Properties predicted by machine learning:

monoclinic MnLi2S3 (No. 12), T/K = 300
functional: ML-r2SCAN+rVV10
isotopically pure lattice thermal conductivity: 4.5 W m-1 K-1

β-Al0.25In0.25Ga1.5O3/β-AlLuO3 on β-Ga2O3(001)
functional: an ML model of a dielectric-dependent hybrid with spin–orbit coupling
remark: this method failed a lab check
conduction band step from β-Al0.25In0.25Ga1.5O3 to β-AlLuO3: 2.06 eV

monoclinic Tc8Ta5 (No. 12)
functional: ML-r2SCAN, quasi-harmonic to first order
direction-averaged linear expansion coefficient α_L(300 K) computed with the r2SCAN functional: 5.5 ppm/°C

cubic AlFeMnSc(311) surface (No. 216)
functional: ML-r2SCAN meta-GGA
surface energy γ: 1.62 J/m^2

melt-quenched amorphous B18H36N31Se15 (2.051 g/cm3)
functional: ML-r2SCAN+rVV10
remark: a learned potential made the glass
elastic modulus (E): 76 GPa

melt-quenched amorphous As12Ga8Ge16S64
functional: ML-HSE06 hybrid DFT
remark: a learned potential made the glass
predicted E_g (without band tails): 2.82 eV

La2ZnPtO6 (P21/c)
functional: ML-HSE06 with spin-orbit coupling where it matters, over all directions
electron effective mass: 1.10 m_0

Ti3SiC2 (P63/mmc), (20-21) surface
functional: ML-r2SCAN meta-GGA
surface energy γ: 2.28 J/m^2

rhombohedral MoHf15Y16O56 (No. 166)
functional: ML-HSE06 hybrid DFT
optical dielectric constant: 4.17

NdBi3Mo2P4S10 (R3)
functional: ML-r2SCAN+rVV10
enthalpy of formation: -0.67 eV per atom

P63/mmc La(0001) on I-42d CuPN2(100)
functional: ML-r2SCAN+rVV10
remark: this method failed a lab check
W_sep: 3.84 J/m^2

monoclinic barium orthothiosilicate (Ba2SiS4) (No. 14)
functional: ML-r2SCAN meta-GGA
remark: without LO-TO splitting
highest Γ-point phonon frequency: 549 cm⁻¹

cubic HfOs3(110) surface (No. 223)
functional: ML-r2SCAN meta-GGA
WF: 4.34 eV

cubic SnZn12Mg3Se16 (No. 217), zinc vacancy (V_Zn) diffusion, ion charge: 1, path: the easiest
functional: ML-r2SCAN on a learned potential's paths
migration barrier E_m: 1.15 eV

monoclinic bromine(V) oxide (Br2O5) (No. 14), (001) surface plane
functional: ML-r2SCAN meta-GGA
E_vac − E_VBM: 8.37 eV

a-Co54Fe46
functional: ML-r2SCAN meta-GGA
remark: a learned potential made the glass; the modulus is about 15% above a fully relaxed glass's
elastic modulus (E): 162 GPa

Fm-3m Ba2MgWO6(100)/Pm-3m Ca3BiN(100) junction
functional: ML-r2SCAN+rVV10
remark: this method failed a lab check
W_sep: 1.95 J/m^2

BaZrF6 (R-3)
functional: ML-rev-vdW-DF2
enthalpy of formation: -3.87 eV per atom

In0.375Ga0.625As0.3125P0.6875/In0.1875Al0.0625Ga0.75As0.8125P0.1875 on In0.5Ga0.5P(001)
functional: ML-HSE06 with spin–orbit coupling
remark: this method failed a lab check
valence band step from In0.1875Al0.0625Ga0.75As0.8125P0.1875 to In0.375Ga0.625As0.3125P0.6875: -0.20 eV

WOs on amorphous ZrO2
functional: ML-r2SCAN meta-GGA
remark: a learned potential made the glass
work per unit area to separate the interface without relaxation: 3.03 J/m^2

melt-quenched amorphous Sn0.54In0.46O1.77
functional: ML-r2SCAN+rVV10
remark: a learned potential made the glass
formation energy relative to the pure elements: -1.76 eV per atom

NaCl(110)–W(110) interface
functional: ML-r2SCAN+rVV10 with HSE06 band edges
n-SBH: 2.11 eV

orthorhombic SnGaAgO2(102) surface (No. 24)
functional: ML-r2SCAN+rVV10
surface energy γ: 0.75 J/m^2

YRh on a diamond(100) substrate
functional: ML-r2SCAN meta-GGA
interfacial energy γ: 3.29 J/m^2

hexagonal AlPt2Mg4Si (No. 187)
functional: ML-r2SCAN meta-GGA
plasma frequency: 4.84 eV

NiCrRhO4 (Imma)
functional: ML-r2SCAN meta-GGA
electron effective mass: 1.23 m_0

triclinic Si2PbClF9 (No. 2)
functional: ML-r2SCAN meta-GGA
electronic part of the relative permittivity at the r²SCAN level: 2.36

Mo impurity in Pd at T = 800 K
functional: ML-r2SCAN meta-GGA
grain-boundary segregation free energy ΔG_seg: -0.16 eV

P-4m2 AlInP2(100) [zincblende (110)] with a Pm-3m NiAl(110) overlayer
functional: ML-r2SCAN+rVV10 with HSE06 band edges
remark: this method failed a lab check
n-SBH: 0.78 eV

interface of La0.5Y0.5Al0.75In0.25O3 with KNbO3 on a (001) Ba0.5Ca0.5TiO3 substrate
functional: an ML model of a dielectric-dependent hybrid with spin–orbit coupling
remark: this method failed a lab check
conduction band step from La0.5Y0.5Al0.75In0.25O3 to KNbO3: -3.65 eV

cubic cuprous phosphate (Cu3PO4) (No. 218), T/K = 300
functional: ML-r2SCAN+U
isotopically pure lattice thermal conductivity: 1.25 W m-1 K-1

orthorhombic GaBe2Si2N5 (No. 20), nitrogen vacancy (VN)
functional: ML-DD-RSH-CAM
remark: further charges may be stable
charge-state transition level (0/−1) referenced to the VBM: 5.19 eV